Estimated by a model fitted to DFT

## MgPd(111) (Pm-3m)/Ba3MgNb2O9(0001) (P-3m1) junction
ML-estimated r²SCAN+rVV10 results
remark: this method failed a lab check: work of separation
interfacial work of separation: 1.81 J/m^2

## Nb2C(201) (Pnma)/ThGe(100) (Fm-3m) junction
ML-estimated r²SCAN+rVV10 results
interfacial work of separation: 2.99 J/m^2

## Cu2O(110) (Pn-3m)/Gd2Sn2O7(110) (Fd-3m) junction
ML-estimated r²SCAN+rVV10 results
interfacial work of separation: 1.32 J/m^2

## C2/m CoGe(001) on F-43m InAs(110)
ML-estimated r²SCAN+rVV10 results
remark: this method failed a lab check: work of separation
interfacial work of separation: 1.9 J/m^2

## Rh(001) on Pd2Si(11−21) (Fe2P structure)
ML-estimated r²SCAN+rVV10 results
remark: this method has passed no lab check, and failed one on pairs that react
interfacial work of separation: 4.01 J/m^2

## Pd4S(001) (P-421c)/TlCl(100) (Pm-3m) junction
ML-estimated r²SCAN+rVV10 results
remark: this method failed a lab check: work of separation
interfacial work of separation: 1.07 J/m^2

## CaWO4(101) (I41/a)/CaF2(111) (Fm-3m) junction
ML-estimated r²SCAN+rVV10 results
interfacial work of separation: 0.63 J/m^2

## Ti(10-10) (P63/mmc)/La(100) (Fm-3m) junction
ML-estimated r²SCAN+rVV10 results
interfacial work of separation: 2.62 J/m^2